Properties predicted by machine learning for known or invented materials (not first-principles results):

We ran ML-r2SCAN, quasi-harmonic to first order on Sm4MgGa6Ge6 [Im-3m, No. 229] and found that its mean linear thermal expansion coefficient at 300 K from r2SCAN is 18.4 ppm/K.
We ran ML-r2SCAN, quasi-harmonic to first order on Mn12AlZn3Co4 [P-6m2, No. 187] and found that its mean linear thermal expansion coefficient at 300 K from r2SCAN is 14.2 ppm/K.
When BaNb2NiN6 [Cmcm] is calculated with ML-r2SCAN, quasi-harmonic to first order, the mean linear thermal expansion coefficient at 300 K from r2SCAN is 7.2 ppm/K.
We ran ML-r2SCAN meta-GGA on ScO2 [Cmcm, No. 63] and found that its mean linear CTE at 300 K is 5.6 ppm/K.
We ran ML-r2SCAN, quasi-harmonic to first order on Tl2ZnB2O5 [P-1, No. 2] and found that its mean linear thermal expansion coefficient at 300 K from r2SCAN is 16.6 ppm/K.
When CaCe3N4 [Pm-3m, No. 221] is calculated with ML-r2SCAN+rVV10, quasi-harmonic to first order, the mean linear thermal expansion coefficient at 300 K from r2SCAN is 9.1 ppm/K.
When BaO [P63/mmc, No. 194] is calculated with ML-r2SCAN, quasi-harmonic to first order, the mean linear thermal expansion coefficient at 300 K from r2SCAN is 15.7 ppm/K.
We ran ML-r2SCAN, quasi-harmonic to first order on Ti3NbC4 [Cmmm, No. 65] and found that its mean linear thermal expansion coefficient at 300 K from r2SCAN is 6.1 ppm/K.
We ran ML-r2SCAN+rVV10, quasi-harmonic to first order on CuCS2 [I-42d] and found that its mean linear thermal expansion coefficient at 300 K from r2SCAN is 10.2 ppm/K.
When YPd3S4 [Pm-3n, No. 223] is calculated with ML-r2SCAN, quasi-harmonic to first order, the mean linear thermal expansion coefficient at 300 K from r2SCAN is 8.5 ppm/K.
We ran ML-r2SCAN, quasi-harmonic to first order on Zr16GaSi7 [I422] and found that its mean linear thermal expansion coefficient at 300 K from r2SCAN is 7.4 ppm/K.
We ran ML-r2SCAN meta-GGA on ZrCrP [Pnma, No. 62] and found that its mean linear CTE at 300 K is 8.8 ppm/K.
We ran ML-r2SCAN meta-GGA on LaAgAu2 [Fm-3m, No. 225] and found that its mean linear CTE at 300 K is 20.9 ppm/K.
We ran ML-r2SCAN, quasi-harmonic to first order on ordered Ba0.5Sr0.5Pt3O6 [P1, No. 1] and found that its mean linear thermal expansion coefficient at 300 K from r2SCAN is 6.0 ppm/K.
When RbKNaFeF6 [F-43m] is calculated with ML-r2SCAN, quasi-harmonic to first order, the mean linear thermal expansion coefficient at 300 K from r2SCAN is 32.9 ppm/K.
We ran ML-r2SCAN meta-GGA on trirutile Bi2MgO6 and found that its mean linear CTE at 300 K is 5.7 ppm/K.
When C9H18O5 [P21] is calculated with ML-r2SCAN, quasi-harmonic to first order, the mean linear thermal expansion coefficient at 300 K from r2SCAN is 25.4 ppm/K.
We ran ML-r2SCAN meta-GGA on Li2Pt2As [P213, No. 198] and found that its mean linear CTE at 300 K is 17.1 ppm/K.
When BaPt3O4 [P-62c] is calculated with ML-r2SCAN, quasi-harmonic to first order, the mean linear thermal expansion coefficient at 300 K from r2SCAN is 6.9 ppm/K.
When ScNbGaN [P-6m2, No. 187] is calculated with ML-r2SCAN, quasi-harmonic to first order, the mean linear thermal expansion coefficient at 300 K from r2SCAN is 8.1 ppm/K.
We ran ML-r2SCAN+rVV10, quasi-harmonic to first order on YLa3 [Pm-3m, No. 221] and found that its mean linear thermal expansion coefficient at 300 K from r2SCAN is 11.2 ppm/K.
We ran ML-r2SCAN, quasi-harmonic to first order on YCu2N2 [P63/mmc] and found that its mean linear thermal expansion coefficient at 300 K from r2SCAN is 11.4 ppm/K.
We ran ML-r2SCAN+U on Nb2RuO6 [P42/mnm, No. 136] and found that its mean linear CTE at 300 K is 3.9 ppm/K.
We ran ML-r2SCAN meta-GGA on Ba2CaTeO6 [Fm-3m, No. 225] and found that its mean linear CTE at 300 K is 10.3 ppm/K.